README: all listed values are machine-learned estimates of what the stated method would give and should not be cited as calculations or measurements. Some random noise has been added.

The ML-estimated hybrid DFT (HSE06) value of the capture energy (drop in energy on adding one neutral interstitial to the neutral cluster) for an interstitial Nb atom trapped by the vacancy-centred SeV cluster in elemental silicon-I is about 3.05 eV.
The ML-estimated hybrid DFT (HSE06) data give the binding energy (positive if they attract) (between neutral defects) for a pair made of a Cu substitutional on Ge and interstitial vanadium in zinc-blende SiGe (an ordered alloy) as 2.2 eV.
The ML-estimated hybrid DFT (HSE06) functional places the binding energy of the complex (energy released on pairing) for neutral pair from neutral constituents for the Mg–C complex (Mg(Ge)–C(i)) in zinc-blende Si0.5Ge0.5 (alloy in an ordered configuration) at 2.7 eV.
The ML-estimated hybrid DFT (HSE06) E_bind (positive if bound) for neutral defects for the Cu-Cl pair (Cu_Ge–Cl_Ge) in diamond-cubic germanium is about 1.8 eV.
For a single Cr interstitial held at a vacant site bordered by four Bi in substitutional positions in diamond-cubic germanium (Fd-3m, no. 227) (remark: all defects neutral), the ML-estimated hybrid DFT (HSE06) binding energy of the added interstitial is 0.9 eV.
For H on Ge's site next to interstitial Cr in zinc-blende SiGe (F-43m, an ordered alloy), we find the ML-estimated hybrid DFT (HSE06) binding energy of the complex for neutral defects (energy cost of separating the pair) to be 2.2 eV.
Within ML-estimated hybrid DFT (HSE06), the pairing energy (isolated defects minus complex) for neutral pair from neutral constituents for substitutional Cu next to substitutional Y (Cu_Si–Y_Si) in Si comes to about 2.3 eV.
For the vacancy-dopant cluster PSnV in diamond-cubic germanium, we find the ML-estimated hybrid DFT (HSE06) total binding energy (neutral cluster relative to all its separate neutral parts, positive if bound) to be 2.1 eV.
Applied to Sn on Si's site next to interstitial Na in zinc-blende SiGe (F-43m, an ordered alloy), ML-estimated hybrid DFT (HSE06) gives the binding energy for neutral pair from neutral constituents (> 0 is attractive) as 0.5 eV.
The binding energy (positive if they attract) (between neutral defects) obtained with ML-estimated hybrid DFT (HSE06) for the S interstitial adjacent to the Pd interstitial in germanium (Ge) is 0.9 eV.
According to ML-estimated hybrid DFT (HSE06), the sequential binding energy (energy with which the preformed neutral cluster holds one further neutral interstitial) for an interstitial Ag atom held at a vacant site bordered by two Te in substitutional positions in Si (silicon) equals 3.4 eV.
